Predictions of a model fitted to DFT for materials that may not exist.

Calculations on Nb5Te4 on ZnO(000-1) with ML-r²SCAN yield an interface energy of -0.43 J/m².
With ML-r²SCAN, we obtain for SrGe on InAlP2(001) an interface energy of -0.39 J/m².
Calculations on the interface between Ca5Ge3 and SiGe(100) with ML-r²SCAN yield an interface energy of 0.18 J/m².
With ML-r²SCAN, we obtain for Ti3Pd5 on SiGe(110) an interface energy of 0.04 J/m².